Surrogate-model predictions for possibly hypothetical materials

We ran ML-r2SCAN+rVV10 with HSE06 band edges on the MoSi₂(001)/Ba₃As₂O₈(0001) interface, lattice match 2 (remark: this method failed a lab check) and found that its n-type SBH is 3.14 eV.
When the Cu₂GeTe₃(121)/Ba₂TiSi₂O₈(100) interface is calculated with ML-r2SCAN+rVV10 with HSE06 band edges (remark: this method failed a lab check), the n-type SBH is 1.58 eV.
When the TaN(101̄1) (P6̄2m)/ZnF₂(110) interface, lattice match 3 is calculated with ML-r2SCAN+rVV10 with HSE06 band edges (remark: this method failed a lab check), the n-type SBH is 0.96 eV.
When the NiTe₂(0001)/LaSeF(0001) interface is calculated with ML-r2SCAN+rVV10 with HSE06 band edges (remark: this method failed a lab check), the n-type SBH is 1.48 eV.
We ran ML-r2SCAN+rVV10 with HSE06 band edges on the Ru(101̄1)/Cu₃TaS₄(110) interface, lattice match 2 (remark: this method failed a lab check) and found that its n-type SBH is 1.25 eV.
We ran ML-r2SCAN+rVV10 with HSE06 band edges on Fm-3m TiN(100) on Fd-3m MgAl2O4(111) (remark: this method failed a lab check) and found that its n-type SBH is 2.58 eV.
We ran ML-r2SCAN+rVV10 with HSE06 band edges on Pm-3m MgAu(110) on R-3c LaAlO3(10-14) (remark: this method failed a lab check) and found that its n-type SBH is 1.14 eV.
When Fd-3m ScNi2(110) on Pm-3m SrTiO3(110), fit 2 is calculated with ML-r2SCAN+rVV10 with HSE06 band edges (remark: this method failed a lab check), the n-type SBH is 0.10 eV.
When the CoSi₂(111)/CuInSe₂(110) interface is calculated with ML-r2SCAN+rVV10 with HSE06 band edges (remark: this method failed a lab check), the n-type SBH is -0.18 eV.
We ran ML-r2SCAN+rVV10 with HSE06 band edges on the Ti₉Se₂(010)/hexagonal MoTe₂(0001) interface (remark: this method failed a lab check) and found that its n-type SBH is 0.33 eV.
We ran ML-r2SCAN+rVV10 with HSE06 band edges on the HoAs(100)/Mg₄Nb₂O₉(0001) interface (remark: this method failed a lab check; 4f levels left out) and found that its n-type SBH is 1.36 eV.
We ran ML-r2SCAN+rVV10 with HSE06 band edges on the Mo(100)/NdNbO₄(010) interface (remark: this method failed a lab check; 4f levels left out) and found that its n-type SBH is 0.81 eV.
We ran ML-r2SCAN+rVV10 with HSE06 band edges on the Ti₂N(110)/CaCd₂P₂(0001) interface (remark: this method failed a lab check) and found that its n-type SBH is 0.50 eV.
When the Zr₅Si₃(101̄0)/AlN(112̄0) interface is calculated with ML-r2SCAN+rVV10 with HSE06 band edges (remark: this method failed a lab check), the n-type SBH is 2.44 eV.
When Pm-3m CoAl(110) on F-43m BP(100) is calculated with ML-r2SCAN+rVV10 with HSE06 band edges (remark: this method failed a lab check), the n-type SBH is 1.18 eV.
We ran ML-r2SCAN+rVV10 with HSE06 band edges on Fm-3m Ag(100) on Pmc21 AlGaN2(100) [wurtzite (11-20)] (remark: this method failed a lab check) and found that its n-type SBH is 2.02 eV.